Surrogate-model predictions (not simulated directly):

crystal, space group, functional, predicted energy band gap [eV]
Ru2O2F5, P-1, ML-HSE06, 1.21